Estimated by a model fitted to DFT

Pnma dinickel silicide (101)/Pnma TlAgTe(001) interface
functional: ML-predicted r2SCAN+rVV10
remark: this method failed a lab check: work of separation
work of separation: 1.72 J/m²

P63/mmc manganese arsenide (10-11)/R-3 antimony triiodide (0001) interface
functional: ML-predicted r2SCAN+rVV10
remark: this method failed a lab check: work of separation
work of separation: 0.59 J/m²

I4/mcm Zr2Si(101) on P4/mmm FeNi(001)
functional: ML-predicted r2SCAN+rVV10
work of separation: 3.4 J/m²

Pna21 beryllium silicon nitride (010)/R-3m boron suboxide (10-11) interface
functional: ML-predicted r2SCAN+rVV10
work of separation: 2.78 J/m²

Fm-3m Th(100) on Pm-3m HoTl(100)
functional: ML-predicted r2SCAN+rVV10
work of separation: 2.35 J/m²

Pnma P2O5(100) on Ia-3 Sc2O3(110)
functional: ML-predicted r2SCAN+rVV10
work of separation: 0.61 J/m²

Fm-3m potassium bromide (110)/R-3m RbLaO2(10-14) interface
functional: ML-predicted r2SCAN+rVV10
work of separation: 0.35 J/m²

Pm-3n niobium-germanium(100)/F-43m silicon carbide (110) interface
functional: ML-predicted r2SCAN+rVV10
remark: this method failed a lab check: work of separation
work of separation: 3.65 J/m²

Fm-3m silver(100)/Fm-3m thorium monophosphide (100) interface
functional: ML-predicted r2SCAN+rVV10
work of separation: 1.67 J/m²

Fm-3m lead telluride (100)/R-3m Ca2AsI(10-14) interface
functional: ML-predicted r2SCAN+rVV10
work of separation: 0.87 J/m²

P212121 barium metasilicate (001)/Pnma lanthanum gallate (110) interface
functional: ML-predicted r2SCAN+rVV10
work of separation: 1.14 J/m²

Os(0001) on Sr-ended SrSnO3(010) (orthorhombic perovskite structure)
functional: ML-predicted r2SCAN+rVV10
remark: this method failed a lab check: a work of adhesion's change between two substrates
work of separation: 0.89 J/m²

P63/mmc Cd(0001) on P-4m2 Ga2AsP(001) [zincblende (100)]
functional: ML-predicted r2SCAN+rVV10
remark: this method failed a lab check: work of separation
work of separation: 1.09 J/m²

I41/amd yttrium orthovanadate (100)/Pnma tin sesquisulfide (001) interface
functional: ML-predicted r2SCAN+rVV10
work of separation: 0.32 J/m²

P6/mmm YCo5(0001)/Fm-3m dysprosium dihydride (111) interface
functional: ML-predicted r2SCAN+rVV10
work of separation: 2.64 J/m²

Al3Sc(111) coating on rock salt-structured barium oxide (110)
functional: ML-predicted r2SCAN+rVV10
remark: this method failed a lab check: a work of adhesion's change between two substrates
work of separation: 1.32 J/m²